Surrogate-model predictions

crystal & functional & remark & ideal work of separation [J/m^2] \\
\hline
cubic Ba3SnO(100) deposited on trigonal MgAl2C2(0001) & ML-estimated r²SCAN+rVV10 & this method failed a lab check: work of separation & 0.93 \\
fcc Pt(110) deposited on rhombohedral ZnSnF6(01-12) & ML-estimated r²SCAN+rVV10 & this method failed a lab check: work of separation & 0.49 \\
P63/mmc Tc(10-11) on P63mc AlN(11-20) & ML-estimated r²SCAN+rVV10 & this method failed a lab check: work of separation & 2.71 \\
Pm-3m YAg(100) on I4/mcm Mo5Ge3(100) & ML-estimated r²SCAN+rVV10 & - & 2.96 \\
cubic NbC(100) deposited on rhombohedral Ti8C5(01-12) & ML-estimated r²SCAN+rVV10 & - & 4.24 \\
trigonal Sb2Te(0001) deposited on cubic CoSi(110) & ML-estimated r²SCAN+rVV10 & - & 0.85 \\
orthorhombic LaRh(010) deposited on rhombohedral KNdS2(10-14) & ML-estimated r²SCAN+rVV10 & this method failed a lab check: work of separation & 0.78 \\
rhombohedral Bi3Se4(0001) deposited on trigonal SrMg2As2(0001) & ML-estimated r²SCAN+rVV10 & this method failed a lab check: work of separation & 0.59 \\